Predictions of a model fitted to DFT for real and hypothetical materials (not simulated directly):

Ta(110)/KCl(001) (rock salt structure) stack; ML-r²SCAN+rVV10 with HSE06 band edges; n-type SBH: 1.9 eV
Sn(100)/Ta2O5(110) (B-type pentoxide structure) stack; ML-r²SCAN+rVV10 with HSE06 band edges; n-type SBH: 1.7 eV
W(110)/MgO(001) (rock salt structure) stack; ML-r²SCAN+rVV10 with HSE06 band edges; n-type SBH: 3.3 eV
Pt3Sn(111)/LiNbO3(11−20) (lithium niobate structure) stack; ML-r²SCAN+rVV10 with HSE06 band edges; n-type SBH: 1.2 eV
Co(0001) on Hf-ended SrHfO3(101) (orthorhombic perovskite structure); ML-r²SCAN+rVV10 with HSE06 band edges; n-type SBH: 2.7 eV
CuZn(110)/TiO2(110) (rutile structure) stack; ML-r²SCAN+rVV10 with HSE06 band edges; n-type SBH: 0.4 eV
Pd(111) on Al2O3(0001) (corundum structure); ML-r²SCAN+rVV10 with HSE06 band edges; n-type SBH: 5.8 eV
Ir(111)/BaO-terminated BaSnO3(001) (cubic perovskite structure) stack; ML-r²SCAN+rVV10 with HSE06 band edges; n-type SBH: 0.3 eV
Cu3Au(111) on Li2SiO3(100) (lithium metasilicate structure); ML-r²SCAN+rVV10 with HSE06 band edges; n-type SBH: 3.7 eV
Mg(0001) on LaScO3(010) (orthorhombic perovskite structure); ML-r²SCAN+rVV10 with HSE06 band edges; n-type SBH: 1.9 eV
Ag(001) on NaTaO3(001) (orthorhombic perovskite structure); ML-r²SCAN+rVV10 with HSE06 band edges; n-type SBH: 0.2 eV
Ni(111)/Bi2O3(010) (bismite structure) stack; ML-r²SCAN+rVV10 with HSE06 band edges; n-type SBH: 1.3 eV